# ML estimates for known or invented materials

CaMoO4 [I41/a], F on O's site / ML-HSE06 (remark: further charges may be stable) / (+/0) thermodynamic transition level above the valence band edge 3.53 eV